Surrogate-model predictions

ML-estimated HSE06 run on wurtzite GaN (P63mc), Hf_Ga substitutional defect immediately neighbouring substitutional O on the N site finished: complex binding energy with E_F at mid-gap = -0.52 eV
ML-predicted HSE06 run on zinc-blende InP (F-43m), Fe on In's site next to interstitial vanadium (V, which isn't a vacancy) (remark: shallow levels aren't counted) finished: ε(+/0) − Ev = 0.96 eV
ML-HSE06 run on BN (F-43m), Ga on B's site next to Zn on B's site finished: binding energy (positive if they attract) (Ga_B(0) + Zn_B(0) → Ga_B–Zn_B(0)) = 0.05 eV
surrogate HSE06 run on zircon, ZrSiO4, Mg on Zr's site next to Zn on Si's site finished: binding energy (positive if they attract) (Mg_Zr(0) + Zn_Si(+1) → Mg_Zr–Zn_Si(+1)) = 0.93 eV
ML-predicted HSE06 run on HfO2 (Pca21), substitutional B on the Hf sublattice paired with a H atom at an interstitial site finished: binding energy evaluated at the conduction band's bottom = -0.29 eV
ML-predicted HSE06 run on silicon, Ga_Si-Pd_Si pair finished: binding energy for all-neutral constituents = 1.16 eV
ML-predicted HSE06 run on rutile SnO2, P at an O site beside Nb on the Sn site finished: fixed-charge binding energy (q = +6) = -0.9 eV
ML-HSE06 run on 4H-SiC, nearest-neighbor pair of interstitial C and substitutional Pt on the C sublattice (remark: shallow levels aren't counted) finished: +2/+1 level relative to the VBM = 1.15 eV
ML-predicted HSE06 run on cubic Sc2O3 (Ia-3), F in place of one O atom paired with a Be atom at an interstitial site finished: fixed-charge binding energy (q = +1) = 0.39 eV
surrogate HSE06 run on cubic In2O3, extra O atom between lattice sites and Sc occupying one In site side by side finished: binding energy in the neutral charge state = 0.56 eV
estimated HSE06 run on bixbyite Y2O3, B substituting for Y paired with one Fe atom in place of a host Y atom at nearest-neighbour distance finished: complex binding energy for total charge -2 = 0.48 eV
ML-estimated HSE06 run on germanium (Ge), vanadium interstitial defect next to an Al substitutional finished: binding energy (positive if they attract) (Al_Ge(-1) + vanadium_i(+1) → Al_Ge–vanadium_i(0)) = 0.6 eV
ML-predicted HSE06 run on quartz-type GeO2, Mo(i) with charge +2 finished: activation energy for migration = 1.14 eV
surrogate r2SCAN run on TiN, Sr substituting Ti and migrating via a Ti vacancy, rock-salt finished: migration barrier = 3.77 eV
ML-predicted HSE06 run on α-Al2O3, 1NN complex of the Ca_Al substitutional defect with Mn at a site normally held by Al (remark: shallow levels aren't counted) finished: location of ε(+2/+1) above the valence band edge = 0.44 eV
surrogate HSE06 run on monoclinic ZrO2, one Na atom in place of a host Zr atom in the first coordination shell of the F_i defect (remark: shallow levels aren't counted) finished: depth of the -2/-4 level below the CBM = 2.82 eV